Estimates for ideal, clean interfaces

formula	functional	remark	ideal work of separation [J m-2]
W(111) (Pm-3n) on a Cs2TeCl6(111) (Fm-3m) substrate	estimated r2SCAN+rVV10	this method failed a lab check: work of separation	1.8